Output of a DFT surrogate for known or invented materials (not first-principles results):

With ML-HSE06 hybrid DFT, we obtain for Ce$_{2}$CuLi$_{4}$S$_{9}$Zr (P$\bar{4}$m2, No. 115) an estimated band gap of 0.53 eV.
Calculations on As$_{13}$Ca$_{2}$Ga$_{10}$In$_{3}$ (Pbca, No. 61) with ML-HSE06 hybrid DFT yield an estimated band gap of 0.83 eV.
Calculations on Hg$_{3}$I$_{2}$Te$_{2}$ (C2, No. 5) with ML-HSE06 hybrid DFT yield an estimated band gap of 2.06 eV.
With ML-HSE06 hybrid DFT, we obtain for Al$_{2}$I$_{8}$Mn (C2/m, No. 12) an estimated band gap of 3.68 eV.
Calculations on Bi$_{7}$Nb$_{8}$O$_{32}$Ru (P1, No. 1) with ML-HSE06 hybrid DFT yield an estimated band gap of 2.47 eV.
With ML-HSE06 hybrid DFT, we obtain for Br$_{8}$CsPb$_{2}$Ta (I4/mmm, No. 139) an estimated band gap of 1.44 eV.
Calculations on Fe4P7 (P-4m2) with ML-HSE06 hybrid DFT yield an estimated band gap of 0.00 eV.
Calculations on F$_{5}$SrTi (P2$_{1}$/c, No. 14) with ML-HSE06 hybrid DFT yield an estimated band gap of 3.37 eV.
Calculations on B$_{2}$H$_{14}$N$_{2}$Sr (Pnc2, No. 30) with ML-HSE06 hybrid DFT yield an estimated band gap of 7.03 eV.
Calculations on NdAsS (Pnma) with ML-HSE06 hybrid DFT (remark: 4f levels left out) yield an estimated band gap of 0.21 eV.
Calculations on Be$_{3}$MgO$_{4}$ (P6$_{3}$mc, No. 186) with ML-HSE06 hybrid DFT yield an estimated band gap of 7.60 eV.
Calculations on AlCrLa$_{3}$Se$_{7}$ (P6$_{3}$, No. 173) with ML-HSE06 hybrid DFT yield an estimated band gap of 1.48 eV.
Calculations on Mg$_{15}$O$_{27}$Ta$_{4}$ (P321, No. 150) with ML-DD-RSH-CAM with spin-orbit coupling yield an estimated band gap of 4.89 eV.
With ML-HSE06 hybrid DFT, we obtain for LaNpTe$_{3}$ (C2/m, No. 12) an estimated band gap of 0.81 eV.
With ML-HSE06 hybrid DFT, we obtain for LaLuS$_{3}$ (Cmcm, No. 63) an estimated band gap of 1.53 eV.
With ML-HSE06 hybrid DFT, we obtain for Ca$_{2}$GeO$_{6}$Sn (R3, No. 146) an estimated band gap of 4.65 eV.
With ML-HSE06 hybrid DFT, we obtain for Pb$_{4}$Sb$_{21}$Sn$_{7}$Te$_{32}$ (I4$_{1}$/amd, No. 141) an estimated band gap of 0.00 eV.
With ML-DD-r²SCANH, we obtain for F$_{4}$LuTl (P3m1, No. 156) an estimated band gap of 6.82 eV.
Calculations on CrFeO$_{6}$W (P4$_{2}$nm, No. 102) with ML-HSE06 hybrid DFT yield an estimated band gap of 2.69 eV.
Calculations on CaZnP14 (Pnma) with ML-HSE06 hybrid DFT yield an estimated band gap of 1.88 eV.
With ML-HSE06 hybrid DFT, we obtain for NaS$_{2}$Tm (R$\bar{3}$m, No. 166) (remark: 4f levels left out) an estimated band gap of 3.27 eV.
Calculations on Au$_{31}$GeInNa$_{2}$S$_{19}$ (P$\bar{3}$m1, No. 164) with ML-GW (G0W0 from HSE06) yield an estimated band gap of 2.45 eV.
Calculations on C$_{5}$HF$_{4}$N (Pnma, No. 62) with ML-HSE06 hybrid DFT yield an estimated band gap of 4.75 eV.
With an ML model of an optimally tuned hybrid with spin-orbit coupling, we obtain for In3SiF7 (Cm) an estimated band gap of 3.75 eV.